Estimates, from a fitted model

Columns: ML-estimated E_g [eV]; ML-estimated mean atomic volume [Å³]
Sn4Ti2Na2O13: 3.68 11.93
Ag5KSe3: 0.78 23.1
In2FeS3.7Se0.3 (Fd-3m): 1.39 22.0
Y0.02Gd1.98SO2: 4.64 17.14
Cs1.2K0.8Mn3C12O18: 3.51 13.41
HoBrO: 5.61 19.86
Fe2Nd2BaS6: 0.72 22.2
ZnHf2EuSe2S4: 1.62 23.2
C4H9N2Si: 6.04 10.12
Ti0.99Pd0.01CoSb: 0.94 16.90
FeNO3: 2.40 11.39
PTe: 1.15 26.3
Sr3SeS3F (Pmn2_1): 2.19 24.2
Ce0.95CuRh0.05S2: 1.71 20.1
GaLaBa2Te5: 1.15 35.6
La0.2Y0.8H3: 2.40 10.11